Calculated results with some random noise added

Task: estimate the approximate HSE06 result for the +3 state of Au in interstitial configuration in LiTaO3 (rhombohedral).
Answer: energy barrier for diffusion (excluding formation) (in all three dimensions) 2.38 eV

Task: estimate the approximate r2SCAN result for Al on the Si site paired with a Si vacancy in the 0 charge state in Si (Fd-3m) (diamond-cubic, unpaired electrons: 1).
Answer: migration energy (in all three dimensions) 1.78 eV

Q: What does approximate HSE06 give for the 0 state of He_int in BN (F-43m) (zinc-blende)?
A: The migration enthalpy (in all three dimensions) is 2.75 eV.

Q: What does approximate r2SCAN give for Ta(i)^+2 in Ge (diamond-cubic, unpaired electrons: 3)?
A: The energy barrier for diffusion (excluding formation) (in all three dimensions) is 0.99 eV.

Q: What does approximate r2SCAN give for interstitially diffusing Pd in charge state 0 in monoclinic ZrO2?
A: The energy barrier for diffusion (excluding formation) (within the (1 0 0) plane) is 2.01 eV.

Q: What does approximate r2SCAN give for the In interstitial in charge state +1 in Y3Al5O12 (Ia-3d) (garnet)?
A: The migration barrier (in all three dimensions) is 0.67 eV.

Q: What does approximate r2SCAN give for Cl_Se with a neighbouring V_Se, q = +1 in ZnSe (zinc-blende)?
A: The rate-limiting migration barrier (in all three dimensions) is 2.78 eV.

Q: What does approximate r2SCAN give for K_i in the +1 charge state in BeO (wurtzite)?
A: The migration barrier (within the (0 0 1) plane) is 1.21 eV.

Q: What does approximate r2SCAN give for the interstitial Zn atom in charge state 0 in HfZrO4 (ordered ferroelectric)?
A: The rate-limiting migration barrier (along [1 0 0]) is 1.46 eV.

Q: What does approximate HSE06 give for migration of interstitial Zr in InGaAs2 (P-4m2) (ordered zinc-blende, charge +2)?
A: The activation energy for migration (within the (0 0 1) plane) is 1.63 eV.

Task: estimate the approximate HSE06 result for interstitial sulfur diffusion in GaAs (F-43m) (zinc-blende, charge 0).
Answer: migration energy (in all three dimensions) 0.77 eV

Q: What does approximate r2SCAN give for the -1 state of the interstitial F atom in Al2O3 (R-3c) (corundum)?
A: The migration energy (in all three dimensions) is 2.9 eV.

Q: What does approximate r2SCAN give for interstitially diffusing Fe in the +1 charge state in CdTe (zinc-blende, unpaired electrons: 3) (remark: The search reached its limit of time before it had tried every likely hop, so a lower path is likelier than usual)?
A: The kinetic barrier to long-range diffusion (in all three dimensions) is 0.74 eV.

Q: What does approximate r2SCAN give for boron migration by the interstitial mechanism in ZrSiO4 (I41/amd) (zircon-type, charge +3)?
A: The rate-limiting migration barrier (along [0 0 1]) is 0.32 eV.

Q: What does approximate r2SCAN give for migration of interstitial F in SiC (P63mc) (4H, charge -1)?
A: The migration enthalpy (within the (0 0 1) plane) is 2.13 eV.

Task: estimate the approximate r2SCAN result for the interstitial H atom, q = +1 in SiGe (ordered zinc-blende).
Answer: diffusion barrier (in all three dimensions) 0.64 eV

Task: estimate the approximate r2SCAN result for Sn migration by the interstitial mechanism in GaP (F-43m) (zinc-blende, charge 0).
Answer: energy barrier for diffusion (excluding formation) (in all three dimensions) 1.37 eV

Task: estimate the approximate r2SCAN result for B on the Ga site paired with a Ga vacancy carrying total charge -3 in zinc-blende GaSb.
Answer: migration barrier (in all three dimensions) 2.67 eV

Q: What does approximate HSE06 give for the interstitial Ca atom with charge +2 in Sc2O3 (Ia-3) (bixbyite)?
A: The migration enthalpy (in all three dimensions) is 2.46 eV.

Task: estimate the approximate HSE06 result for the S_O–V_O complex carrying total charge 0 in Y2O3 (Ia-3) (bixbyite) (remark: At the highest saddle the closed shell isn't the lowest electronic state).
Answer: rate-limiting migration barrier (in all three dimensions) 3.14 eV

Task: estimate the approximate r2SCAN result for Nb_Ta–V_Ta pair in TaC (rock-salt).
Answer: migration barrier (in all three dimensions) 5.52 eV

Q: What does approximate r2SCAN give for Cr_Ti + V_Ti complex in Ti (hcp)?
A: The migration barrier (within the (0 0 1) plane) is 0.63 eV.

Task: estimate the approximate HSE06 result for diffusing Au interstitials, q = -1 in Si3N4 (β-phase).
Answer: hopping barrier for long-range diffusion (along [0 0 1]) 0.07 eV

Task: estimate the approximate HSE06 result for diffusing Fe interstitials in the +3 charge state in polar orthorhombic HfO2 (unpaired electrons: 1) (remark: If the spin changes on the way, to 5 unpaired electrons, the barrier in r2SCAN could be as low as 2.20 eV; If the spin changes on the way, to 5 unpaired electrons, the barrier in HSE06 could be as low as 2.04 eV; If the spin changes on the way, to 3 unpaired electrons, the barrier in r2SCAN in the smaller cell could be as low as 2.30 eV).
Answer: migration barrier (along [0 0 1]) 3.15 eV